formula & space group & case & functional & remark & result \\
\hline
(401) In4AgBa surface & Cmcm & - & ML-r2SCAN+rVV10 & - & work function 3.62 eV \\
In3Al2B & P31m & - & ML-DFT-r2SCAN & - & plasma frequency 7.31 eV \\
AgMg(110) on Ti-ended PbTiO3(100) (tetragonal perovskite structure) & - & - & ML-r2SCAN+rVV10 & this method failed a lab check & work of separation 1.27 J/m² \\
ScIr contact to ZnO(10-10) & - & - & ML-DFT-r2SCAN & - & interface energy -1.84 J/m² \\
KTaO3/KTaxNb1−xO3 (x = 0.25) heterojunction grown on SrTiO3(001) & - & - & an ML model of a dielectric-dependent hybrid+SOC & this method failed a lab check & electron barrier from the first layer into the second -0.61 eV \\
1L-MoSi2N4/PdTe2 & - & - & ML-r2SCAN+rVV10 & - & unrelaxed work of separation 0.27 J/m² \\
(0001) Ir12Y2Si7 surface & P-3 & - & ML-DFT-r2SCAN & - & work function 4.49 eV \\
TaNi5 & Cmmm & - & ML-r2SCAN+rVV10 & - & bulk modulus 243 GPa \\
monolayer GaSe on Re(10-10) & - & - & ML-r2SCAN+rVV10 with HSE06 band edges & this method failed a lab check & electron barrier 1.12 eV \\
Be7Cd16MgO24 & Pm & - & ML-DFT-r2SCAN & - & electronic permittivity 4.45 \\
Sn6MnLa10B & P-1 & neutral vacant B site, B-rich limit & ML-DFT-r2SCAN & - & formation energy 0.16 eV \\
AlxGa1−xP (x = 0.5)/InxGa1−xAs (x = 0.8125) heterojunction grown on GaP(001) & - & - & ML-HSE06+SOC & this method failed a lab check & hole barrier from the first layer into the second -1.23 eV \\
Zr on top of a-HfSiO4, interfacial oxygen 2 nm⁻² & - & - & ML-DFT-r2SCAN & a learned potential made the glass; this method failed a lab check & effective work function 3.92 eV \\
AgZn2CdTe4 & I-42m & - & ML-DFT-r2SCAN & without LO-TO splitting & highest zone-center phonon frequency 181 cm-1 \\
Re2P contact to AlN(000-1) & - & - & ML-r2SCAN with HSE06 band edges & this method failed a lab check & electron barrier 2.32 eV \\
Y2BaS4 & P21 & - & ML-DFT-r2SCAN & - & hole mass 1.04 m_e \\
AgPdBF6 & P1 & - & ML-DFT-r2SCAN & - & electronic permittivity 2.84 \\
Sc5As4Te & P63/mmc & - & ML-DFT-r2SCAN & - & bulk modulus 87 GPa \\
PtCa on top of a-HfO2 & - & - & ML-DFT-r2SCAN & a learned potential made the glass; this method failed a lab check & effective work function 3.39 eV \\
Rb3SrTa4P8O32 & C2/m & - & ML-DFT-HSE06 & - & predicted band gap 0.32 eV \\
CdPbI2F14 & P2221 & - & ML-DFT-HSE06 & - & electronic permittivity 2.49 \\
Al3LaO6 & P21/c & - & ML-DFT-r2SCAN & without LO-TO splitting & highest zone-center phonon frequency 882 cm-1 \\
Te5O14 & Cmmm & - & ML-DFT-r2SCAN & - & formation energy -0.88 eV/atom \\
CdSiAs2 (cadmium silicon diarsenide) & I-42d & (110) face & an ML model of the study of adsorption in HSE06+D4 (starting from r2SCAN's structures) & - & adsorption energy of S by HSE06+D4 -0.38 eV \\